Crystal; Functional; Remark; Formation energy per atom (E_form) [eV per atom]
amorphous Al54Ta46 oxide; ML-r²SCAN+rVV10; a learned potential made the glass; -3.11
amorphous Te84Sc16 oxide; ML-r²SCAN+rVV10; a learned potential made the glass; -1.45
amorphous cobalt-yttrium (92 at.% Co and 8 at.% Y); ML-DFT (r2SCAN); a learned potential made the glass; 0.05
amorphous Y45Sc44Sr11 oxynitride with 40% N; ML-r²SCAN+rVV10; a learned potential made the glass; -2.83